Surrogate-model predictions

When nickel at an interstitial site complexed with a sodium substitutional on hafnium in ferroelectric orthorhombic HfO2 is calculated with ML-predicted HSE06 hybrid DFT (remark: shallow levels aren't counted), the transition level above valence band (+2/+1) is 0.88 eV. When hydrogen at an interstitial site complexed with a tin substitutional on silicon in β-Si3N4 is calculated with ML-predicted HSE06 hybrid DFT (remark: shallow levels aren't counted), the transition level below conduction band (+1/-1) is 2.91 eV.